Formula & Symmetry & System & Theory & Valence band maximum below the vacuum level [eV] \\
\hline
NaLaScSbO$_6$ & Pc, No. 7 & (010) face, from the bulk band edges & ML-HSE & 7.60 \\
MgAl2SnO6 & Pna21 & (010) surface, from the bulk band edges & ML-r²SCAN & 8.11 \\
Al$_2$(Ac$_3$O$_7$)(OH) & Pnma, No. 62 & (001) face, from the bulk band edges & ML-r²SCAN & 5.01 \\
TlIn$_2$CoNi$_2$O$_6$ & P2/m, No. 10 & (001) face, from the bulk band edges & ML-r²SCAN & 4.00 \\
Cu2CdSiPo4 & Pmn21 & (120) surface, from the bulk band edges & ML-HSE & 4.64 \\
S$_6$Ge$_5$ & R$\bar{3}$c, No. 167 & (01$\bar{1}$2) face, from the bulk band edges & ML-HSE & 5.61 \\
Hf$_3$O$_3$P$_2$ & Cmcm, No. 63 & (100) face, from the bulk band edges & ML-r²SCAN & 4.90 \\
CuTaS$_3$F & P$\bar{1}$, No. 2 & (100) face, from the bulk band edges & ML-HSE & 6.75 \\
AlTaZr$_2$O$_8$ & P1, No. 1 & (1$\bar{1}$0) face, from the bulk band edges & ML-r²SCAN+U & 7.48 \\
CaAg$_2$SnSe$_4$ & P3$_1$21, No. 152 & (0001) face, from the bulk band edges & ML-HSE & 5.35 \\
GdAg$_2$FeO$_4$ & P$\bar{3}$m1, No. 164 & (10$\bar{1}$3) face, from the bulk band edges & ML-HSE & 5.37 \\
MnAs$_2$O$_4$ & C2, No. 5 & (001) face, from the bulk band edges & ML-r²SCAN+U & 5.57 \\